Approximate values from a learned model for known or invented materials (not simulated directly).

## Ge1 Sc2 Te4 (space group C2/m), Al_{Ge}
ML-r2SCAN+rVV10 with HSE06 band edges results
remark: further charges may be stable
acceptor level (-/0) above Ev: 0.63 eV

## ML SnSe contacted by ZrSiS
ML-r2SCAN+rVV10 results
unrelaxed separation energy per unit area: 0.39 J m-2

## Ce3 F7 Mn1 O12 P3 (space group C2/c)
ML-r2SCAN+U results
remark: without LO-TO splitting
highest-frequency Γ mode without LO–TO splitting: 1131 cm-1

## interface of ZnSSe (Se content 62.5%) with InGaP (In content 18.75%) on GaAs(110)
ML-HSE06 + spin-orbit coupling results
remark: this method failed a lab check
barrier height for electrons going from ZnS0.375Se0.625 to In0.1875Ga0.8125P: 0.17 eV